| Formula | Method | Unrelaxed work of separation W_sep [J/m^2] |
|---|---|---|
| 1L PtTe2 contacted by Pd (111) | ML-r2SCAN+rVV10 | 1.93 |
| monolayer ZrS3 on ZrSiS | ML-r2SCAN+rVV10 | 0.31 |
| monolayer BiOBr on Pd(110) | ML-r2SCAN+rVV10 | 0.84 |
| monolayer TiS3 on AuIn2(111) | ML-r2SCAN+rVV10 | 0.55 |
| 1L phosphorene contacted by Ti (11-20) | ML-r2SCAN+rVV10 | 6.99 |
| 1L arsenene contacted by NiAl (110) | ML-r2SCAN+rVV10 | 1.11 |
| 1L phosphorene contacted by Ru (10-10) | ML-r2SCAN+rVV10 | 5.21 |
| 1L Bi2Se3 contacted by CoSi2 (110) | ML-r2SCAN+rVV10 | 1.50 |